Predictions of a model fitted to DFT for materials that may not exist (not simulated directly)

Q: What does ML-r2SCAN+rVV10 give for YAlO3(100) covered by Tl(0001) (remark: this method failed a lab check)?
A: The interface separation energy is 0.6 J m-2.

Q: What does ML-r2SCAN+D3 give for a-Se67Ge17Si16 (remark: a learned potential made the glass)?
A: The estimated band gap excluding tail states is 1.9 eV.

Task: estimate the ML-r2SCAN result for MgB2C2 [No. 64] (temperature: 300).
Answer: Tr(κL)/3 of the isotopically pure material at room temperature (BTE, r2SCAN functional) 32 W m⁻¹ K⁻¹

Task: estimate the ML-r2SCAN+rVV10 with HSE06 band edges result for tetragonal TiAl3(001) on top of β-ZrMo2O8(001) (remark: this method failed a lab check).
Answer: electron Schottky barrier 0.4 eV

Q: What does ML-r2SCAN give for ZrPd2Zn [No. 59]?
A: The estimated energy band gap is 0.0 eV.

Task: estimate the ML-HSE06 result for Pb16HgTi15O48 [R3].
Answer: estimated energy band gap 2.4 eV

Task: estimate the ML-HSE06 with spin–orbit coupling result for MgTe/Hg0.625Cd0.375Te on MgTe(110) (remark: this method failed a lab check).
Answer: barrier height for holes going from MgTe to Hg0.625Cd0.375Te -1.1 eV

Task: estimate the ML-r2SCAN with HSE06 band edges result for O on F's site in Ba2GaO3F [P4/nmm] (remark: further charges may be stable).
Answer: ε(0/1−) − Ev 0.7 eV